orthorhombic Mn2Cu2O7 (Fdd2, orthorhombic) was studied in ML-r²SCAN+U and HSE06, where its largest clamped film e31f equals 0.4 C/m².